| Compound | Space group | Method | Polaron binding energy E_p (holes) [meV] |
|---|---|---|---|
| La4NS3Br3 | P63mc | ML-r2SCAN | 116 |
| CaAgSi2O6 | I41/acd | ML-r2SCAN | 267 |
| monoclinic Ga1 Li5 S4 | No. 11 | ML-r2SCAN+rVV10 and r2SCAN | 124 |
| CeDyScSn2SbS10 | P-1 | ML-r2SCAN+rVV10 and r2SCAN | 97 |
| Ba5TeSe4 | I4/m | ML-r2SCAN+rVV10 and r2SCAN | 56 |
| orthorhombic Ag2 Ge1 S4 Sr1 | No. 23 | ML-r2SCAN | 33 |
| Be2Si2As3P | C2 | ML-r2SCAN | 5.9 |
| monoclinic Ba1 Cl1 Se1 | No. 12 | ML-r2SCAN+rVV10 and r2SCAN | 105 |
| CuSnO3 | Pm-3m | ML-r2SCAN | 153 |
| Sr4GeSe5 | P3121 | ML-r2SCAN+rVV10 and r2SCAN | 78 |
| RbGeON | Pca21 | ML-r2SCAN | 279 |
| orthorhombic K2 Li1 N21 P12 | No. 41 | ML-r2SCAN | 288 |
| monoclinic Al1 Bi1 Hg2 Se5 | No. 6 | ML-r2SCAN+rVV10 and r2SCAN | 27.7 |
| orthorhombic Ba2 Mg1 Se3 | No. 62 | ML-r2SCAN+rVV10 and r2SCAN | 64 |
| rhombohedral Bi2 S2 Se1 | No. 166 | ML-r2SCAN+rVV10 and r2SCAN | 31 |
| tetragonal C1 Ga2 O1 | No. 115 | ML-r2SCAN | 73 |
| YAg3PdO4 | Pnma | ML-r2SCAN | 69 |
| Cd2P2O7 | C2/m | ML-r2SCAN | 278 |
| trigonal Ca1 O6 Te1 Ti1 | No. 149 | ML-r2SCAN | 386 |
| orthorhombic Ba3 O12 Sn4 Sr1 | No. 47 | ML-r2SCAN | 242 |
| monoclinic Ca1 Pd2 S3 Si1 Te1 | No. 8 | ML-r2SCAN | 29 |
| Sr2MgSb2 | Ibam | ML-r2SCAN+rVV10 and r2SCAN | 20.9 |
| trigonal P2 Ra2 Sr1 | No. 164 | ML-r2SCAN+rVV10 and r2SCAN | 40 |
| BaYAgS3 | Cmcm | ML-r2SCAN+rVV10 and r2SCAN | 59 |
| monoclinic Bi1 Ca1 P4 S14 Si1 | No. 6 | ML-r2SCAN | 83 |
| monoclinic Ba1 O6 Pd1 Se2 | No. 15 | ML-r2SCAN | 192 |
| tetragonal Ca2 Mg2 O1 Sb2 | No. 139 | ML-r2SCAN | 31 |
| orthorhombic Cu1 K1 S4 Sc2 | No. 63 | ML-r2SCAN | 60 |
| triclinic Al1 I10 Li15 N3 Na1 | No. 1 | ML-r2SCAN | 161 |
| tetragonal Bi2 Te4 Zn1 | No. 82 | ML-r2SCAN+rVV10 and r2SCAN | 10.6 |
| hexagonal Ru1 S1 Se1 | No. 187 | ML-r2SCAN+rVV10 and r2SCAN | 4.9 |
| orthorhombic O4 Se3 Sm4 | No. 38 | ML-r2SCAN | 66 |